{"compound": "interface between TaPt₂ and Cd₂SeTe(110)", "method": "ML-DFT-r2SCAN", "interface energy [J/m²]": 1.19}
{"compound": "interface between Zr and InP(110)", "method": "ML-DFT-r2SCAN", "interface energy [J/m²]": -2.45}
{"compound": "interface between Zr₂Ni and Ge(100)", "method": "ML-DFT-r2SCAN", "interface energy [J/m²]": -0.58}
{"compound": "WN on Si(111), with segregated B", "method": "ML-DFT-r2SCAN", "interface energy [J/m²]": -1.38}
{"compound": "interface between MgRh and 3C-SiC(110)", "method": "ML-DFT-r2SCAN", "interface energy [J/m²]": 1.55}
{"compound": "interface between Rh₃Se₈ and Si(111)", "method": "ML-DFT-r2SCAN", "interface energy [J/m²]": 0.22}
{"compound": "ErZn12 on InGaAs2(001)", "method": "ML-DFT-r2SCAN", "interface energy [J/m²]": 0.53}
{"compound": "interface between Ta₂B and InAs(110)", "method": "ML-DFT-r2SCAN", "interface energy [J/m²]": 1.35}
{"compound": "interface between RuO₂ and InAs(100)", "method": "ML-DFT-r2SCAN", "interface energy [J/m²]": -1.00}
{"compound": "interface between ZrCu₅ and CdS(101̄0)", "method": "ML-DFT-r2SCAN", "interface energy [J/m²]": -0.02}
{"compound": "interface between Sr₅Si₃ and InP(100)", "method": "ML-DFT-r2SCAN", "interface energy [J/m²]": -0.93}
{"compound": "interface between ScB₂ and H-terminated diamond(111)", "method": "ML-DFT-r2SCAN", "interface energy [J/m²]": 1.29}